Estimates, from a fitted model

For each compound: ML-estimated static dielectric constant ε(0); ML-estimated fundamental gap [eV]; ML-estimated room-temperature thermal conductivity [W/(cm K)]; ML-estimated α_L [10⁻⁶ K⁻¹]
K7Te3I19 = 9.1, 1.43, 0.0051, 40
Rb1.6K0.4Cr5F17 = 6.1, 4.11, 0.019, 15
MgSr3Te4O12 = 10.3, 3.81, 0.013, 14
Ni0.13Zn0.87O = 8.8, 3.35, 0.11, 6.0
ZnFe2F8 = 7.6, 3.70, 0.036, 13
La2Ti4O11 = 40.4, 3.48, 0.022, 10
Ca2Tb4HgGe8S25 = 12.6, 2.51, 0.008, 10
YCa2O5 = 13.1, 4.71, 0.033, 13
PrWBrO4 = 13.6, 3.36, 0.019, 12
K2ZnO2 = 8.8, 3.73, 0.025, 21
Sr5Ta2.45Nb1.55O15 = 34.0, 4.11, 0.015, 10
EuCoO3 = 19.8, 1.28, 0.059, 10
NiPd3O6 = 12.6, 0.93, 0.070, 9
K6MgCO6 = 8.1, 4.15, 0.011, 25
Sr2NdNbO6 = 30.7, 3.88, 0.018, 9
La2MnNiS6 (P2_1/c) = 22.2, 0.75, 0.012, 15
Ba2CS2O6 (Pnma) = 8.1, 5.33, 0.017, 20
Sr4GdBi3O10 = 19.6, 3.21, 0.011, 12
Ca4PrAu3O10 = 12.9, 2.28, 0.019, 12
La7V3P5BO32 = 11.8, 3.80, 0.027, 7.4
Cs2ZnAs4O12 = 7.6, 4.54, 0.016, 13
EuO6Sr2Ta = 28.7, 3.60, 0.028, 7.7
Zr9Ti3SiO26 = 27.3, 3.89, 0.029, 7.4
Zr3SnO8 = 22.2, 5.00, 0.051, 6.2